LiEu2Ge3 [Pnnm] by ML-r2SCAN → R(650 nm) 38.8 %
Er5Mg15Zn10Cu6Pt4 [Pmm2, no. 25] by ML-r2SCAN → R(650 nm) 72.2 %
Rh4CuCa5 [P4/mmm] by ML-r2SCAN → R(650 nm) 67.6 %
Sc2GaZn [Fm-3m, no. 225] by ML-r2SCAN → R(650 nm) 56.5 %
Ba4Ga3Au3 [Pmna, no. 53] by ML-r2SCAN → R(650 nm) 53.3 %
Zn2Al4In3Bi [I4/mcm, no. 140] by ML-r2SCAN → R(650 nm) 85.3 %
ZrGaGe [C222, no. 21] by ML-r2SCAN → R(650 nm) 50.1 %
Pt9Si [P4/m, no. 83] by ML-r2SCAN → R(650 nm) 71.2 %
MoPt2Mg [Pmmn, no. 59] by ML-r2SCAN → R(650 nm) 59.3 %
LaAu9Zn3 [C2/m] by ML-r2SCAN → R(650 nm) 73.6 %
Hf3ThGe2N2 [I4/mmm, no. 139] by ML-r2SCAN → R(650 nm) 44.0 %
Sc2GaH2 [Cmmm, no. 65] by ML-r2SCAN → R(650 nm) 47.2 %